Estimates from a network trained on simulations for possibly hypothetical materials (not first-principles results)

orthorhombic MnSi5Th3 [Imma] by ML-r2SCAN → absolute spin polarisation at the Fermi level 0 %